Pbcn AlTaO4(010) on P42/mnm SnO2(101), fit 4 by ML-r2SCAN+rVV10 with HSE06 band edges => conduction offset (film less substrate) 2.47 eV
Ca2In4Bi5Ir3Pd2 in R3 by ML-r2SCAN => states at Fermi level 0.401 per eV per atom